CdAgNaSe2 (P2/m, No. 10) | ML-r2SCAN and r2SCAN+rVV10 | static relative permittivity: 14
Pb2ScTaO6 (lead scandium tantalate) (Fm-3m, No. 225) | ML-DFT-r2SCAN | static relative permittivity: 180
La(HCO2)3 (lanthanum formate) (R3m, No. 160) | ML-DFT-r2SCAN | static relative permittivity: 7
Mg2Ge2As3P (C2) | ML-r2SCAN and r2SCAN+rVV10 | static relative permittivity: 12